Crystal, Symmetry, Case, Method, Defect formation enthalpy ΔH_f [eV]
InGe3N5, Pna21, "neutral N vacancy, N-rich", ML-r2SCAN meta-GGA, 1.70
Sr3Pt3Ge, C2/m, "neutral Ge vacancy, Ge-rich", ML-r2SCAN meta-GGA, 1.92
FeSi3, "Pbam, orthorhombic", "neutral Fe vacancy, in the iron-rich limit", ML-r2SCAN meta-GGA, 2.67
IrSc, "Pm-3m, cubic", "neutral Ir vacancy, in the iridium-rich limit", ML-r2SCAN meta-GGA, 2.13
PtPdV6, "Pm-3, cubic", "neutral Pd vacancy, in the palladium-rich limit", ML-r2SCAN meta-GGA, 3.81
SnHgTl2Te3S, "Cm, monoclinic", "neutral Sn vacancy, in the tin-rich limit", ML-r2SCAN+rVV10, 2.07
α-PbO2-type MgF2, -, "neutral Mg vacancy, in the magnesium-rich limit", ML-r2SCAN meta-GGA, 14.11
WBa2O3F4, "Cc, monoclinic", "neutral W vacancy, in the tungsten-rich limit", ML-r2SCAN meta-GGA, 14.06
YTe, "Fm-3m, cubic", "neutral Te vacancy, in the tellurium-rich limit", ML-r2SCAN meta-GGA, 3.50
ZrAl2N3, "P3m1, trigonal", "neutral N vacancy, in the nitrogen-rich limit", ML-r2SCAN meta-GGA, 3.77
CrLaSr3O6, "R-3c, rhombohedral", "neutral Sr vacancy, in the strontium-rich limit", ML-r2SCAN+U, 6.65
AgMgAlTe3, Cm, "neutral Te vacancy, Te-rich", ML-r2SCAN meta-GGA, 2.22
Sn2Ba3O7, "P2_1/c, monoclinic", "neutral Sn vacancy, in the tin-rich limit", ML-r2SCAN meta-GGA, 9.01
Rh2IrSn9Ag3Ni6Y6, "I-4m2, tetragonal", "neutral Y vacancy, in the yttrium-rich limit", ML-r2SCAN meta-GGA, 3.76
C8H6N4O8, "P2_1/c, monoclinic", "neutral O vacancy, in the oxygen-rich limit", ML-r2SCAN meta-GGA, 1.33
NbTlO4, "P2/c, monoclinic", "neutral Tl vacancy, in the thallium-rich limit", ML-r2SCAN meta-GGA, 5.89
NbGdBa2O6, "P-6, hexagonal", "neutral Nb vacancy, in the niobium-rich limit", ML-r2SCAN meta-GGA, 15.37
Au2PdBa8, "C2/m, monoclinic", "neutral Pd vacancy, in the palladium-rich limit", ML-r2SCAN meta-GGA, 1.44
Ca2YAgAsI5, P3m1, "neutral I vacancy, I-rich", ML-r2SCAN+rVV10, 3.05
SnInAlS4, "Pnma, orthorhombic", "neutral S vacancy, in the sulfur-rich limit", ML-r2SCAN meta-GGA, 2.29
In3Ir12TaB2, "R3m, rhombohedral", "neutral Ir vacancy, in the iridium-rich limit", ML-r2SCAN meta-GGA, 0.68
In2AsP, "P-4m2, tetragonal", "neutral P vacancy, in the phosphorus-rich limit", ML-r2SCAN+rVV10, 2.86
Ti5Sn4, P41212, "neutral Ti vacancy, Ti-rich", ML-r2SCAN meta-GGA, 1.46
AgLuGe2O6, "C2/c, monoclinic", "neutral O vacancy, in the oxygen-rich limit", ML-HSE06 hybrid DFT, 3.13
Zn2CoO3, "Cc, monoclinic", "neutral O vacancy, in the oxygen-rich limit", ML-r2SCAN meta-GGA, 4.07
Li2ZrWO6, Pc, "neutral O vacancy, O-rich", ML-r2SCAN meta-GGA, 5.59
Ir6TaHf, "Fm-3m, cubic", "neutral Ta vacancy, in the tantalum-rich limit", ML-r2SCAN meta-GGA, 5.32
LaSSiN, "P4/nmm, tetragonal", "neutral N vacancy, in the nitrogen-rich limit", ML-r2SCAN meta-GGA, 2.92
TaNa2CsP8, "P4/nnc, tetragonal", "neutral P vacancy, in the phosphorus-rich limit", ML-r2SCAN+rVV10, 1.52
BInAs2, "P-4m2, tetragonal", "neutral As vacancy, in the arsenic-rich limit", ML-r2SCAN meta-GGA, 2.36
SrNiGe, Pnma, "neutral Ge vacancy, Ge-rich", ML-r2SCAN meta-GGA, 2.66
CuGdSrSe3, "Pm, monoclinic", "neutral Se vacancy, in the selenium-rich limit", ML-r2SCAN+rVV10, 3.80